Surrogate-model predictions

| Compound | Case | Method | Binding energy (positive if they attract) (Cl_O(+1) + Li_Al(-2) → Cl_O–Li_Al(-1)) [eV] |
|---|---|---|---|
| sapphire (Al2O3) | Cl_O-Li_Al complex | ML-HSE06 | 1.76 |